formula	space group	method	ε_s
LiInBr4	P-42c, no. 112	ML-r²SCAN and r²SCAN+rVV10	5.4
RaV2F6	P-31m, no. 162	ML-r²SCAN+U and HSE06	6.3
BiMo2Se2Cl5	I4cm, no. 108	ML-r²SCAN and r²SCAN+rVV10	10
CuCd2GaTe4	I-4	ML-HSEsol	11
V2SnGeP2O12	P2_12_12_1, no. 19	ML-r²SCAN+U, with HSE06's ε∞	11
CaScAsF2	P6_3mc, no. 186	ML-DFT-r2SCAN	19
RbMnSb	P4/nmm, no. 129	ML-r²SCAN+rVV10 and HSE06	10
BiCuMnGeO6	Pnma	ML-r²SCAN+U, with HSE06's ε∞	16